The numbers that follow are not calculations or measurements: all are machine-learned estimates of what the specified method would give. Some random noise has been added.

Note that the surrogate r2SCAN relaxed interfacial work of separation for Ag(111) bonded to MoB(112) (α-MoB structure) with an amount of Cl equivalent to 0.25 ML in between (remark: not checked against measurements) is 0.7 J/m².
For reference, the surrogate r2SCAN film-substrate work of separation (including relaxation, with the impurity remaining on the surface where it is more stable) for Rh(111) deposited over S at 1/3 monolayer coverage on Si-ended X1 oxyorthosilicate-type La2SiO5(010) (remark: not checked against measurements) is about 0.2 J/m2.
Our surrogate r2SCAN+rVV10 estimate of the relaxed work of separation (impurity left on the energetically preferred surface) for Cu(001) on ZnO(10-10) (wurtzite structure) with N at a dose of 8.0e14 cm^-2 where the two meet (remark: this method failed a lab check: a work of adhesion's change between two substrates) is 0.7 J/m².
System: a film of Nb(110) on C49-type HfSi2(111) with O at a dose of 1.4e15 cm^-2 at the interface (remark: not checked against measurements); functional: surrogate r2SCAN; impurity-modified work of separation: 0.8 J/m².
For the relaxed separation energy per unit area of In(101) on Nb-ended 211 MAX-type Nb2AlC(0001) with an amount of Cr equivalent to 1.25 ML between them (remark: not checked against measurements), surrogate r2SCAN yields 2.68 J/m².
Estimated relaxed separation work for the Cu(111)/aluminium diboride-type MgB2(10-11) boundary decorated with Al at a coverage of 3/4 ML (remark: this method has passed no lab check, and failed one on pairs that react) (surrogate r2SCAN+rVV10): 2.85 J/m2.
For a system consisting of an overlayer of Cu(111) on ilmenite-type ZnTiO3(0001) with O at an areal density of 10.5 nm^-2 at the buried interface (remark: not checked against measurements), the surrogate r2SCAN relaxed separation work (lower of the values for leaving the impurity on the film or on the substrate) is 0.5 J/m².
For the relaxed adhesion energy (work per area to split the interface, minimized over which surface keeps the impurity) of Ag(111) bonded to rutile-type RuO2(110) with 5.1e14 Cl atoms per square centimetre in between (remark: this method has passed no lab check, and failed one on pairs that react), surrogate r2SCAN+rVV10 yields 0.63 J/m2.
Checked the surrogate r2SCAN relaxed work of separation (impurity left on the energetically preferred surface) for the Be(0001)/B-ended NbB2(0001) (aluminium diboride structure) interface after the addition of 1/2 ML of N (remark: not checked against measurements) and got about 0.08 J/m².
For the Ca(111)/Ti-ended 211 MAX-type Ti2AlC(0001) boundary decorated with Cl impurities at 5.2e14 cm⁻² (remark: this method has passed no lab check, and failed one on pairs that react), we find the surrogate r2SCAN+rVV10 relaxed work of separation (impurity left on the energetically preferred surface) to be about 1.06 J/m2.
At the surrogate r2SCAN level, the work of adhesion (energy per area to part the interface into relaxed surfaces, leaving the impurity where the energy is lower) for an interface holding H at a dose of 5.3e14 cm^-2 between Nb(110) and NaCl(110) (rock salt structure) (remark: not checked against measurements) is 0.36 J/m².
Within the surrogate r2SCAN+rVV10 approximation, the relaxed work of adhesion for Pt3Sn(111)/V-ended aluminium diboride-type VB2(0001) with B at a dose of 1.4e15 cm^-2 between film and substrate (remark: this method has passed no lab check, and failed one on pairs that react) takes the value 3.7 J/m2.
The short answer is that the surrogate r2SCAN work of adhesion (energy per area to part the interface into relaxed surfaces, leaving the impurity where the energy is lower) for Au(001) on VC(001) (rock salt structure) with Mn at a coverage of 0.91 ML between them (remark: not checked against measurements) is 3.05 J/m2.
What does surrogate r2SCAN+rVV10 give for the impurity-modified work of separation of the NiAl(110)-on-antifluorite-type Li2O(110) interface carrying Cl at 5.7 atoms per nm² (remark: this method failed a lab check: a work of adhesion's change between two substrates)? 0.6 J/m².
Next is Cu(111) on Co2Si-type Ni2Si(210) with S impurities at 1.5e15 cm⁻² where the two meet (remark: this method has passed no lab check, and failed one on pairs that react), where surrogate r2SCAN+rVV10 puts the relaxed work of separation (cost per unit area of detaching the film, with the impurity on the more favourable face) at 2.6 J/m².
